Compound; Functional; Remark; Electron injection barrier [eV]
Fm-3m HoAs(100) on Pmc21 ScAlN2(100) [wurtzite (11-20)]; ML-r2SCAN+rVV10 with HSE06 band edges; "this method failed a lab check; 4f levels left out"; 2.23
I4/mmm Gd2BiO2(001) on Pa-3 PtP2(100); ML-r2SCAN+rVV10 with HSE06 band edges; "this method failed a lab check; 4f levels left out"; 1.04
Fe(110) contact on ErAuSn(110); ML-r2SCAN+rVV10 with HSE06 band edges; "this method failed a lab check; 4f levels left out"; 0.10
Ac(110) contact on Gd₃BiO₃(100); ML-r2SCAN+rVV10 with HSE06 band edges; "this method failed a lab check; 4f levels left out"; 0.63
Ag(111) contact on SrZn₂P₂(10-11); ML-r2SCAN+rVV10 with HSE06 band edges; this method failed a lab check; 0.74
Pm-3m LaSn3(111) on 4H SiC(11-20); ML-r2SCAN+rVV10 with HSE06 band edges; this method failed a lab check; 1.74
Mg(0001) contact on ScF₃(100); ML-r2SCAN+rVV10 with HSE06 band edges; this method failed a lab check; 1.12
hexagonal C(0001) contact on ZrSe₃(001); ML-r2SCAN+rVV10 with HSE06 band edges; this method failed a lab check; 0.22
LaRh₂(110) contact on TeO₂(100); ML-r2SCAN+rVV10 with HSE06 band edges; this method failed a lab check; 1.47
K(110) contact on CdBr₂(0001) [4H polytype]; ML-r2SCAN+rVV10 with HSE06 band edges; this method failed a lab check; -0.01
P21/m MoTe2(001) on Pnnm InS(010), fit 3; ML-r2SCAN+rVV10 with HSE06 band edges; this method failed a lab check; 0.34
P6/mmm BaAg5(0001) on Fm-3m BaO(100); ML-r2SCAN+rVV10 with HSE06 band edges; this method failed a lab check; 0.94
Fm-3m NdS(100) on P42/m La2Pd2O5(110); ML-r2SCAN+rVV10 with HSE06 band edges; "this method failed a lab check; 4f levels left out"; 0.58
Ti₅Al₂C₃(0001) contact on Ca₄As₂O(001); ML-r2SCAN+rVV10 with HSE06 band edges; this method failed a lab check; -0.15
Cu(100) contact on CaSe(100); ML-r2SCAN+rVV10 with HSE06 band edges; this method failed a lab check; 0.75
Y₃Ge₄(001) contact on Li₂O(111); ML-r2SCAN+rVV10 with HSE06 band edges; this method failed a lab check; 2.98